{"compound": "SnSe(010) [Cmcm] grown on cubic BaTe(100)", "method": "ML-r2SCAN+rVV10", "remark": "this method failed a lab check", "interfacial work of separation [J/m2]": 0.41}